{"compound": "O5Pb2S", "space_group": "C2/c", "method": "ML-r2SCAN", "mean polar LO phonon energy [meV]": 36.3}
{"compound": "Pu3Hf2O10", "space_group": "P1", "method": "ML-r2SCAN", "mean polar LO phonon energy [meV]": 63.0}
{"compound": "Sr3Sc2Te2S4", "space_group": "R-3m", "method": "ML-r2SCAN+rVV10 and r2SCAN", "mean polar LO phonon energy [meV]": 32.1}
{"compound": "H3Hf3LiN4O2", "space_group": "P-1", "method": "ML-r2SCAN+rVV10 and r2SCAN", "mean polar LO phonon energy [meV]": 69.6}
{"compound": "CuCeO2", "space_group": "R-3m", "method": "ML-r2SCAN", "mean polar LO phonon energy [meV]": 49.0}
{"compound": "Ho2O4", "space_group": "C2/m", "method": "ML-r2SCAN", "mean polar LO phonon energy [meV]": 64.6}
{"compound": "neodymium dioxymonocyanamide (Nd2O2(CN2))", "space_group": "P-3m1", "method": "ML-r2SCAN", "mean polar LO phonon energy [meV]": 60.1}
{"compound": "cadmium antimonide CdSb2", "space_group": "P2_1/c", "method": "ML-r2SCAN+rVV10 and r2SCAN", "mean polar LO phonon energy [meV]": 14.1}
{"compound": "magnesium cadmium selenide Mg3CdSe4", "space_group": "Pmn2_1", "method": "ML-r2SCAN+rVV10 and r2SCAN", "mean polar LO phonon energy [meV]": 35.3}
{"compound": "magnesium zinc selenide Mg4ZnSe5", "space_group": "R3m", "method": "ML-r2SCAN", "mean polar LO phonon energy [meV]": 38.1}
{"compound": "Ho2O8PV", "space_group": "I-4m2", "method": "ML-r2SCAN", "mean polar LO phonon energy [meV]": 63.4}
{"compound": "LiRaYS3", "space_group": "Cmcm", "method": "ML-r2SCAN", "mean polar LO phonon energy [meV]": 32.6}
{"compound": "C16H13NO4S", "space_group": "P-1", "method": "ML-r2SCAN", "mean polar LO phonon energy [meV]": 46.1}
{"compound": "magnesium gallium niobium oxide Mg2GaNbO6", "space_group": "I4/m", "method": "ML-r2SCAN", "mean polar LO phonon energy [meV]": 77.3}
{"compound": "zinc cadmium mercury selenide Zn3Cd2Hg3Se8", "space_group": "P-43m", "method": "ML-r2SCAN+rVV10 and r2SCAN", "mean polar LO phonon energy [meV]": 18.9}
{"compound": "MnC12N2H8I", "space_group": "C2", "method": "ML-r2SCAN+rVV10 and r2SCAN", "mean polar LO phonon energy [meV]": 23.6}
{"compound": "cesium sodium silver fluoride CsNaAgF6", "space_group": "Ima2", "method": "ML-r2SCAN", "mean polar LO phonon energy [meV]": 28.3}
{"compound": "Te2Pb6Se6S", "space_group": "P21/m", "method": "ML-r2SCAN+rVV10 and r2SCAN", "mean polar LO phonon energy [meV]": 16.7}
{"compound": "potassium uranate (K2UO4)", "space_group": "Pbam", "method": "ML-r2SCAN", "mean polar LO phonon energy [meV]": 54.2}
{"compound": "CoGeNiO4", "space_group": "C2/c", "method": "ML-r2SCAN+U", "mean polar LO phonon energy [meV]": 72.1}
{"compound": "cesium yttrium cadmium telluride CsYCdTe3", "space_group": "P2/c", "method": "ML-r2SCAN+rVV10 and r2SCAN", "mean polar LO phonon energy [meV]": 17.4}
{"compound": "As3CsHf2O12", "space_group": "R-3c", "method": "ML-r2SCAN", "mean polar LO phonon energy [meV]": 57.4}
{"compound": "Bi2Se5Si", "space_group": "Cmc2_1", "method": "ML-r2SCAN+rVV10 and r2SCAN", "mean polar LO phonon energy [meV]": 15.9}
{"compound": "sodium peroxide (Na2O2)", "space_group": "P-62m", "method": "ML-r2SCAN", "mean polar LO phonon energy [meV]": 52.5}